SrPdMgF6 (space group P21) | ML-DFT (r2SCAN) | heat of formation -3.1 eV per atom
MgMnAl4Se8 (space group P-4, tetragonal) | ML-r²SCAN+rVV10 | heat of formation -1.1 eV per atom
Mg3AsN (space group Pnma) | ML-DFT (r2SCAN) | heat of formation -0.9 eV per atom
AlSbO4·H2O (space group P-1) | ML-DFT (r2SCAN) | heat of formation -1.8 eV per atom
Li3Y2Sb2O25 (space group C2/m, monoclinic) | ML-r²SCAN+rVV10 | heat of formation -1.1 eV per atom
(NbH4)2TiP4O13 (space group P-1, triclinic) | ML-r²SCAN+rVV10 | heat of formation -1.8 eV per atom
Mg6Sn5P12 (space group I-43m, cubic) | ML-DFT (r2SCAN) | heat of formation -0.3 eV per atom
Ca8In4Sn3TeO24 (space group P21/c) | ML-DFT (r2SCAN) | heat of formation -2.3 eV per atom
Mn5PdSb4 (space group P-1) | ML-DFT (r2SCAN) | heat of formation -0.2 eV per atom
ordered Hf0.5Ti0.5NiSn (space group Pm, monoclinic) | ML-DFT (r2SCAN) | heat of formation -0.6 eV per atom
Cu2Si4O9 (space group P21/c) | ML-r²SCAN+U | heat of formation -2.5 eV per atom
Zn2Cu3Pt6Au6 (space group P-6m2) | ML-DFT (r2SCAN) | heat of formation -0.2 eV per atom